Estimated by a model fitted to DFT

CuAu-type InGaAs2, Ga-on-As antisite defect neighboring a Na-on-Ga substitution (Ga_As–Na_Ga), compositionally ordered alloy | estimated hybrid DFT (HSE06) | Eb (Ga_As⁺ + Na_Ga⁰ → (Ga_As-Na_Ga)⁺, positive if bound) 1.38 eV
2H-MoS2 [#194], Ba-on-Mo substitution neighboring Cl in an interstitial position (Ba_Mo–Cl_i) | ML-predicted hybrid DFT (HSE06) | Eb (Ba_Mo²⁻ + Cl_i⁺ → (Ba_Mo-Cl_i)⁻, positive if bound) 1.41 eV
α-Al2O3 [#167], vacant O site neighboring Cu in an interstitial position (Va_O–Cu_i) | estimated hybrid DFT (HSE06) | Eb (Va_O⁰ + Cu_i⁰ → (Va_O-Cu_i)⁰, positive if bound) 2.91 eV
zincblende GaAs, Si-on-Ga substitution neighboring Cl in an interstitial position (Si_Ga–Cl_i) | ML-estimated hybrid DFT (HSE06) | Eb (Si_Ga⁺ + Cl_i⁺ → (Si_Ga-Cl_i)²⁺, positive if bound) -0.08 eV
monoclinic HfO2, Mo-on-Hf substitution neighboring a Nb-on-Hf substitution (Mo_Hf–Nb_Hf) | estimated hybrid DFT (HSE06) | Eb (EF = Ev + Eg/2, positive if bound) -0.16 eV
C-type Y2O3, Na-on-Y substitution neighboring a Zr-on-Y substitution (Na_Y–Zr_Y) | ML-predicted hybrid DFT (HSE06) | Eb (Na_Y²⁻ + Zr_Y⁰ → (Na_Y-Zr_Y)²⁻, positive if bound) 0.21 eV
wurtzite GaN, B-on-Ga substitution neighboring a Mo-on-Ga substitution (B_Ga–Mo_Ga) | surrogate hybrid DFT (HSE06) | Eb (neutral defects, positive if bound) 0.26 eV
zincite (ZnO), Cu-on-Zn substitution neighboring a Ta-on-Zn substitution (Cu_Zn–Ta_Zn) | ML-estimated hybrid DFT (HSE06) | Eb (n-type limit, EF = Ec, positive if bound) 0.63 eV